Surrogate-model predictions for possibly hypothetical materials.

Within ML-r2SCAN+rVV10, the (10-12) surface of La5Si3Br (P6_3/mcm) is found to have a work function of 2.78 eV.
Within ML-DFT-r2SCAN, the (11-20) surface of ScCu3Al2 (P6_3/mmc) is found to have a work function of 4.37 eV.
The (001) surface of Ca2RuO4 (I4/mmm) was studied in ML-DFT-r2SCAN, where its work function equals 2.81 eV.
Within ML-DFT-r2SCAN, the (061) surface of Sc3Ta4Ti3B4 (Cmmm) is found to have a work function of 3.91 eV.
The (010) surface of Ca2Pd2Sb (Fdd2) was studied in ML-DFT-r2SCAN, where its work function equals 3.32 eV.
Within ML-DFT-PBEsol, the (21-30) surface of SrPd5 (P6/mmm) is found to have a work function of 3.93 eV.
The (111) surface of Ba7BiS5 (Cmcm) was studied in ML-r2SCAN+rVV10, where its work function equals 2.12 eV.
Within ML-DFT-r2SCAN, the (010) surface of ZrTi2Cu (Cmcm) is found to have a work function of 3.51 eV.
The (110) surface of Cu4Co (I4/m) was studied in ML-DFT-r2SCAN, where its work function equals 4.45 eV.
The (211) surface of Mg2FeGe (P4_2/mmc) was studied in ML-DFT-r2SCAN, where its work function equals 3.76 eV.
Within ML-DFT-r2SCAN, the (01-12) surface of Ti2Au (P-3m1) is found to have a work function of 4.00 eV.
Within ML-DFT-r2SCAN, the (111) surface of VGe8N3 (Cmce) is found to have a work function of 4.63 eV.
The (102) surface of SiSnRh (I4/mcm) was studied in ML-DFT-r2SCAN, where its work function equals 4.57 eV.
The (103) surface of Au8In (I4/mmm) was studied in ML-DFT-PBEsol, where its work function equals 4.95 eV.
The (01-14) surface of RbZr2OTe2 (P-3m1) was studied in ML-DFT-r2SCAN, where its work function equals 2.83 eV.
Within ML-DFT-r2SCAN, the (111) surface of Al16Fe8Co3Rh (C2/m) is found to have a work function of 4.22 eV.